# Surrogate-model predictions for real and hypothetical materials (not simulated directly)

Ag<sub>2</sub>Mg<sub>5</sub>Sb<sub>4</sub> (Cmm2, #35) | ML-r2SCANh | E<sub>form</sub>: -0.35 eV per atom
AlZn<sub>2</sub>Mg<sub>8</sub> (Immm, #71) | ML-r2SCAN meta-GGA | plasma energy ħω_p: 5.79 eV
cubic Fe<sub>3</sub>Si (111) on a cubic LaPt<sub>2</sub> (111) substrate, coincidence cell 2 | ML-r2SCAN+rVV10 (remark: this method failed a lab check) | ideal work of separation (W<sub>sep</sub>): 3.58 J/m2
gamma-tantalum oxynitride, S-on-N substitution | ML-r2SCAN with HSE06 band edges (remark: further charges may be stable) | charge-state transition level (+1/0) referenced to the VBM: 3.35 eV
BeHf<sub>2</sub>GeTe(10-13) (P-6m2, #187) | ML-r2SCAN+rVV10 | surface formation energy: 1.67 J/m2
amorphous Si<sub>0.51</sub>Y<sub>0.42</sub>Ga<sub>0.07</sub>O<sub>1.13</sub>N<sub>0.42</sub> | ML-r2SCAN meta-GGA (remark: a learned potential made the glass) | estimated E<sub>g</sub> including tail states: 3.58 eV
Mg3Pd3Ga2 (P4/mmm) | ML-r2SCAN meta-GGA | K<sub>0</sub>: 95 GPa
In6WO12 (R-3), neutral O vacancy, O-rich | ML-r2SCAN meta-GGA | ΔE<sub>f</sub>: 4.01 eV